Rough figures, taken from calculations and perturbed at random

Formula  Space group  Case  Functional  Remark  Binding energy (positive if they attract) (Al_Hf(0) + Sr_Hf(0) → Al_Hf–Sr_Hf(0)) [eV]
HfO2  Pca21  Al on Hf's site next to Sr on Hf's site  approximate HSE06  the host may rearrange around Al_Hf–Sr_Hf(0)  1.28